Learned estimates of DFT results for materials that may not exist (not calculations):

Crystal & Space group & System & Theory & Remark & Result \\
\hline
boron arsenide (110) (F-43m)/boron antimonide (110) (F-43m) junction & - & - & ML-r2SCAN+rVV10 & - & interfacial dipole shift 0.35 eV \\
MgCd2ZnSe4 & I-4 & Al on Mg's site & ML-HSE06 & further charges may be stable & E_CBM - E(0/-1) 0.01 eV \\